Throughout this document, values are a machine-learned model's estimates of what the named functional would produce, not calculations or measurements. Some random noise has been added.

For an extra Mo atom between lattice sites at the interface of SiGe(001) with an overlayer of HfSi (remark: an idealized interface), the segregation energy at the estimated r2SCAN level of theory is -2.4 eV.
What does estimated r2SCAN give for the relaxed work of separation (cost per unit area of detaching the film, with the impurity on the more favourable face) of Pd(001) on MgO(110) (rock salt structure) with a sheet density of 1.0e15 C atoms per cm² where the two meet (remark: not checked against measurements)? 1.2 J/m².
The estimated HSE06 value of the defect binding energy (pair and separate parts all uncharged, positive means bound) for interstitial S adjacent to one Cr atom in an interstitial position in Si2N2O is 4.6 eV.
The estimated HSE06 value of the binding energy (neutral pair relative to its separate neutral parts, positive if bound) for Bi substituting for Si as a nearest neighbour of Re substituting for Ge in SiGe, ordered as zinc blende (the real alloy is random) is about 1.3 eV.
For one Si atom in place of a host Ge atom at the boundary between Ge(110) and a film of V3Pt (remark: an idealized interface), estimated r2SCAN gives the interfacial segregation energy (energy at the preferred interface site, taking the semiconductor interior as zero) as about -0.2 eV.
The table lists the estimated r2SCAN segregation energy (dopant energy at the best interface site minus that inside the semiconductor) for the F interstitial in the interfacial region of Mg (hcp)/Si(111) (remark: an idealized interface) as about -3.1 eV.
For the TiN(001)/WSi2(001) (molybdenum disilicide structure) interface with Mg at a dose of 9.7e14 cm^-2 (remark: not checked against measurements), the relaxed interfacial work of separation at the estimated r2SCAN level of theory is 0.7 J/m2.
Applied to the Zn interstitial attached to a vacancy whose nearest neighbours include four C in germanium, estimated HSE06 gives the trap binding energy (last interstitial only, all species neutral, positive if trapped) as 4.7 eV.
The estimated HSE06 binding energy (separated minus paired, all defects neutral) for Y on the Si sublattice next to a substitutional Na atom in Si is 3.0 eV.
